ML-DFT (r2SCAN) gives a Cs3Bi2NbAs2O12(20-1) slab [#15] a surface energy σ of 0.4 J/m2. ML-r²SCAN+rVV10 predicts that Y5U4Te4S6O [#139] has a Drude plasma energy ħΩ_p of 1.9 eV.